# Learned estimates of DFT results for materials that may not exist (not calculations)

ML-r2SCAN+rVV10 run on Na (110)/VB (111) (remark: this method failed a lab check) finished: ideal work of separation (W_sep) = 1.40 J/m²
ML-r2SCAN+rVV10 run on Ir (111)/V2O5 (001) (remark: this method failed a lab check) finished: ideal work of separation (W_sep) = 0.81 J/m²
ML-r2SCAN+rVV10 run on CuPd (110)/LaGaO3 (010) (remark: this method failed a lab check) finished: ideal work of separation (W_sep) = 2.00 J/m²
ML-r2SCAN+rVV10 run on Pb (111)/TaC (110) (remark: this method failed a lab check) finished: ideal work of separation (W_sep) = 2.16 J/m²
ML-r2SCAN+rVV10 run on Pt (001)/TaSi2 (10−11) (remark: this method failed a lab check) finished: ideal work of separation (W_sep) = 4.90 J/m²
ML-r2SCAN+rVV10 run on CuPd (110)/Al-terminated Ti3AlC2 (0001) (remark: this method failed a lab check) finished: ideal work of separation (W_sep) = 3.88 J/m²
ML-r2SCAN+rVV10 run on Ir (111)/TaSi2 (11−21) (remark: this method failed a lab check) finished: ideal work of separation (W_sep) = 4.99 J/m²
ML-r2SCAN+rVV10 run on Rh(111) on MoC(10−11) (tungsten carbide structure) (remark: this method failed a lab check) finished: ideal work of separation (W_sep) = 4.62 J/m²
ML-r2SCAN+rVV10 run on Ag(001) on TaB(101) (CrB structure) (remark: this method failed a lab check) finished: ideal work of separation (W_sep) = 2.49 J/m²
ML-r2SCAN+rVV10 run on Mo (110)/ReB2 (11−20) (remark: this method failed a lab check) finished: ideal work of separation (W_sep) = 5.67 J/m²
ML-r2SCAN+rVV10 run on Sc(0001) on In2O3(11−20) (corundum structure) (remark: this method failed a lab check) finished: ideal work of separation (W_sep) = 4.75 J/m²
ML-r2SCAN+rVV10 run on Cd (0001)/polar orthorhombic hafnia-type ZrO2 (210) (remark: this method failed a lab check) finished: ideal work of separation (W_sep) = 0.70 J/m²
ML-r2SCAN+rVV10 run on Re (0001)/TiC (001) (remark: this method failed a lab check) finished: ideal work of separation (W_sep) = 3.80 J/m²
ML-r2SCAN+rVV10 run on Cu (001)/anatase-type TiO2 (001) (remark: this method failed a lab check) finished: ideal work of separation (W_sep) = 1.20 J/m²
ML-r2SCAN+rVV10 run on Tl (0001)/BeAl2O4 (100) (remark: this method failed a lab check) finished: ideal work of separation (W_sep) = 0.95 J/m²
ML-r2SCAN+rVV10 run on Sb (0001)/PbWO4 (001) (remark: this method failed a lab check) finished: ideal work of separation (W_sep) = 0.29 J/m²